Values estimated by a neural network for real and hypothetical materials (not first-principles results):

SrMo₃S₃(213̄0) surface (#176) was studied in ML-r²SCAN+rVV10, where its work function Φ equals 3.21 eV.
SrAgGa(110) surface (#198) was studied in ML-r2SCAN, where its work function Φ equals 2.60 eV.
Within ML-r²SCAN+rVV10, Yb₂₇Hg₄Pd₉Se₈(112̄0) surface (#187) is found to have a work function Φ of 3.15 eV.
Fe₂RhCu(110) surface (#139) was studied in ML-r2SCAN, where its work function Φ equals 4.39 eV.
Ho₃S₄(100) surface (#12) was studied in ML-r2SCAN, where its work function Φ equals 2.70 eV.
Sc₄NiGe₈(010) surface (#25) was studied in ML-r2SCAN, where its work function Φ equals 4.39 eV.
Hf₃Mg₄Au₄(121) surface (#71) was studied in ML-r2SCAN, where its work function Φ equals 3.97 eV.
Within ML-r2SCAN, the (0001) surface of AsPdAu (P3m1) is found to have a work function Φ of 4.90 eV.
Within ML-r2SCAN, the (310) surface of Y3AuO (Cmcm) is found to have a work function Φ of 3.18 eV.
Within ML-r2SCAN, Sn₂Ir(013) surface (#62) is found to have a work function Φ of 4.45 eV.
Within ML-r2SCAN, CMgBe₄(100) surface (#216) is found to have a work function Φ of 3.92 eV.
Within ML-r2SCAN, CaRhSbO₆(101̄0) surface (#163) is found to have a work function Φ of 5.70 eV.